| Formula | Symmetry | Theory | High-frequency dielectric constant |
|---|---|---|---|
| monoclinic CaS3O9 | P21 | ML-r2SCAN | 2.41 |